Values estimated by a neural network (not first-principles results):

[ML-r2SCAN+U] TiTaO3N (C2/m) (remark: without LO-TO splitting): highest zone-center phonon = 903 cm-1
[ML-r2SCAN+rVV10] Rb2PbY2O6 (C2/m, #12) (remark: without LO-TO splitting): highest zone-center phonon = 519 cm-1